Estimated by a model fitted to DFT

cubic Cu3Au (100)/monoclinic HfSe3 (101) stack
functional: ML-r²SCAN+rVV10
remark: this method failed a lab check: work of separation
work of separation: 1.9 J/m^2